These calculated values have been blurred a little, so none is exact.

Using approximate HSE06, we find that the Em (3D) for F hopping between interstitial positions in rock-salt magnesium monoxide (Fm-3m, -1 charge state) is 0.90 eV.
The value we adopt for the approximate r2SCAN migration energy barrier along the [0 0 1] direction of Pt hopping between interstitial positions in zircon-type ZrSiO4 (I41/amd, +2 charge state) is 1.2 eV.
The predicted Em (3D) for Cr migration by the vacancy mechanism in ZrN (Fm-3m, rock-salt, on Zr's site, paired with a vacancy of Zr) (remark: The lowest form has the vacancy as far from the guest as the definition allows, so they may repel, and be kept together only by the definition), using approximate r2SCAN, is about 3.32 eV.
Within approximate r2SCAN, the Em (3D) for vacancy-assisted diffusion of substitutional Co on Ta sites in bcc elemental tantalum (Im-3m) comes to 1.6 eV.
When Ni hopping between interstitial positions in cuprite red copper oxide (Pn-3m, neutral) (remark: At the highest saddle the closed shell isn't the lowest electronic state) is treated with approximate r2SCAN, the Em (3D) is about 0.6 eV.
The predicted Em (3D) for Zr hopping between interstitial positions in zinc-blende gallium monoarsenide (F-43m, +1 charge state, unpaired electrons: 3) (remark: If the spin changes on the way, to 1 unpaired electrons, the barrier in r2SCAN could be as low as 1.26 eV), using approximate HSE06, is 2.5 eV.
What does approximate r2SCAN give for the migration energy barrier along the [1 -1 0] direction of N hopping between interstitial positions in ordered ferroelectric Hf0.5Zr0.5O2 (Pc, +3 charge state)? 0.70 eV.
Q: What is the approximate r2SCAN Em (3D) for In migration by the vacancy mechanism in Ge (Fd-3m, diamond-cubic, on Ge's site, paired with a vacancy of Ge, charge -1) (remark: At the lowest form or the saddle a carrier is only weakly bound, and spreads over much of the supercell)? A: 0.93 eV.
Applied to Mg hopping between interstitial positions in diamond-cubic carbon (Fd-3m, +2 charge state), approximate HSE06 gives the Em (3D) as 2.38 eV.
Checked the approximate r2SCAN barrier to migration along the (0 0 1) plane for Pt hopping between interstitial positions in wurtzite zinc monoxide (P63mc, +1 charge state, unpaired electrons: 1) and got 0.74 eV.
Method: approximate r2SCAN; property: migration energy barrier along the [0 0 1] direction; structure: In hopping between interstitial positions in α-quartz germanium(IV) oxide (P3121, +1 charge state) (remark: The lowest form's or the saddle's largest moves, in the smaller cell and then in HSE06, add up to over 0.8 Å, so HSE06's value is less sure); value: 0.2 eV.
Checked the approximate HSE06 Em (3D) for vanadium migration by the interstitial mechanism in In2O3 (Ia-3, bixbyite, charge +3, unpaired electrons: 2) and got about 1.7 eV.
Q: What is the approximate HSE06 barrier to migration along the (0 0 1) plane for Fe migration by the vacancy mechanism in YOF (R-3m, rhombohedral, on Y's site, paired with a vacancy of Y, charge -3, unpaired electrons: 5)? A: 2.9 eV.
